Estimated by a model fitted to DFT

compound	theory	remark	work of separation W_sep [J m-2]
P63mc ZnO(11-20) on Pnma Cs2S(001)	ML-predicted r2SCAN+rVV10	-	0.63
NiAl(110) on RuSi(110) (caesium chloride structure)	ML-predicted r2SCAN+rVV10	this method has passed no lab check, and failed one on pairs that react	3.55
P-6m2 InSe(0001) on P-3m1 MgBr2(0001)	ML-predicted r2SCAN+rVV10	-	0.17
B2 PrMg(100) grown on half-Heusler VFeSb(100)	ML-predicted r2SCAN+rVV10	this method failed a lab check: work of separation	2.76